| formula | space group | theory | electron effective mass [m₀] |
|---|---|---|---|
| barium aluminum cadmium oxide BaAl6Cd2O12 | Pnma | ML-r²SCAN | 0.4 |
| C8H5Cl3FAsO | P-1 | ML-r2SCAN+rVV10 | 4 |
| La3AsSe6 | Cmc2_1 | ML-r2SCAN+rVV10 | 1.3 |
| BaZnAsF | Cmc21 | ML-r²SCAN | 0.26 |
| BaGeN2 | I-42d | ML-HSE06 with spin-orbit coupling where it matters, over all directions | 0.4 |
| VMnIO6 | P4_2nm | ML-r²SCAN | 2.0 |
| As2S2Se | R-3m | ML-r2SCAN+rVV10 | 0.19 |
| KAuAsS3 | C2/m | ML-r2SCAN+rVV10 | 0.4 |
| lithium cerium yttrium fluoride Li2CeYF8 | P6_3/m | ML-r2SCAN+U | 48 |
| Ti2WO6 | Cmmm | ML-r2SCAN+U | 1.3 |
| MgB4Se7 | Pmn2_1 | ML-r²SCAN | 0.6 |
| strontium lutetium oxide Sr4LuO7 | P4_2/m | ML-r²SCAN | 6 |